Rough figures, taken from calculations and perturbed at random

We ran approximate HSE06 on a vacancy on the N sublattice with S on the N sublattice as its nearest neighbour in wurtzite AlN (P63mc) (remark: S_N–v_N(+4) may not be converged) and found that its fixed-charge binding energy (q = +4) is -1.48 eV.
We ran approximate HSE06 on a single Mg atom replacing Hf paired with a single Si atom replacing Hf at nearest-neighbour distance in polar orthorhombic HfO2 (remark: the host may rearrange around Mg_Hf–Si_Hf(0); the host may rearrange around Mg_Hf(0)) and found that its binding energy, neutral complex from neutral partners is 1.31 eV.
We ran approximate HSE06 on a nearest-neighbor pair of hafnium at a silicon site and a germanium atom occupying a silicon site in alpha-quartz SiO2 (P3221) and found that its defect-pair binding energy for Ge_Si(-1) + Hf_Si(0) → Ge_Si–Hf_Si(-1) is 0.03 eV.
We ran approximate HSE06 on a nearest-neighbor pair of a Sn_Ga substitution and C substituting for O in β-Ga2O3 and found that its binding energy for E_F pinned at the conduction band's bottom is 1.73 eV.